Estimates, from a fitted model

# ML-estimated band gap [eV]; ML-estimated coefficient of linear thermal expansion [10⁻⁶/K]
Al0.62In1.38O3 | 3.75, 7.8
Ca2BeB2O6 | 7.19, 10.0
Ba1.07Eu0.001ClI0.929 | 5.88, 29.8
W3Cu3Lu4Ba6O24 | 2.39, 10.6
BaErAg0.25Cu0.75Se3 | 1.95, 14.4
NiMoS4 | 0.78, 12.9
PbS0.75Se0.25 [Fm-3m, #225] | 0.33, 20.5
Er4Ge2S3O7 | 3.30, 9.1
Sr0.96Ba0.04Si7P10 | 1.31, 8.0
Yb0.05La1.95Zr2O7 | 4.96, 9.7
RbTl0.9Cl2.3F0.7 | 2.70, 30.9
V2Cd4Br3 | 1.71, 19.6
Ag2H12C3S2.97O0.03I2N6 [P2/c, #13] | 3.49, 27.4
CO2.96S0.04Zn | 5.54, 12.5
Cl2Pb2S | 2.39, 22.4
Cd3AlLi3P4 | 1.77, 14.1
In2Te1.6629Se0.1848S1.1363I0.005 | 1.39, 10.6
SiWO4 | 1.65, 5.2
HgNa2Ge2S6 | 2.69, 15.3
Al4Te2S0.85Se0.15 | 1.56, 12.5
SrLiLaS3 | 3.32, 15.4
Al0.51In0.49AgTe2 | 1.53, 6.9
Al0.48In0.52N [P63mc, #186] | 2.72, 4.4
Ti2Zr2La3K3Se14 | 0.91, 19.2
Al0.2In0.8As | 0.84, 5.3
Zn4Fe0.8Mn0.2O5 | 3.20, 5.1
CdPd2S4 [P21/m] | 1.26, 8.9
Pd0.92Zn0.08O | 0.73, 6.9
YRbSi2S6 | 3.34, 16.2
Cu0.1Ag0.9Pb2Br5 | 2.50, 28.5
Cs4Hf2.76Sn0.24Se15 | 1.72, 24.5
Bi6Ag3IS10 | 0.84, 17.6